Values estimated by a neural network for materials that may not exist (not first-principles results)

Within ML-r²SCAN with HSE06 band edges, a Fe5Si3/Ge(100) Schottky junction (remark: this method failed a lab check) is found to have a Schottky barrier to the conduction band of 0.58 eV.